Output of a DFT surrogate for real and hypothetical materials (not calculations):

ML-r²SCAN+rVV10 predicts that the PdTe₂–monolayer ZrS₂ interface has a unrelaxed work of separation of 0.26 J/m².
ML-r²SCAN+rVV10 predicts that the Ni(110)–monolayer InSe interface has a unrelaxed work of separation of 1.69 J/m².
ML-r²SCAN+rVV10 predicts that the NiTe₂–monolayer SnS interface has a unrelaxed work of separation of 0.40 J/m².
ML-r²SCAN+rVV10 gives the PdBi₂–monolayer BiOCl interface a unrelaxed work of separation of 0.27 J/m².